{"formula": "amorphous SiO2/HfO2 with an oxide layer of 75% Sn and 25% Ta", "xc": "ML-r2SCAN meta-GGA", "remark": "a learned potential made the glass; this method failed a lab check; the HfO2 is largely crystalline", "threshold shift [V]": -0.09}
{"formula": "CdZn2BeTe4", "sg": "I-42m", "case": "interstitial Br", "xc": "an ML model of the study of a defect (r²SCAN+rVV10, against HSE06's band edges)", "remark": "further charges may be stable", "defect's formation energy in mid-gap, under the growth that favours it [eV]": 2.7}
{"formula": "Sc4Co2O9", "sg": "P-3c1", "case": "native Sc interstitial, in the growth limit that most favours this defect", "xc": "ML-r²SCAN with HSE06 band edges", "remark": "further charges may be stable", "formation energy with Fermi level in mid gap [eV]": 4.4}
{"formula": "CaTiTeO6", "sg": "P-31c", "case": "Ti on Ca's site", "xc": "ML-r²SCAN with HSE06 band edges", "remark": "further charges may be stable", "transition level above valence band (+1/0) [eV]": 3.6}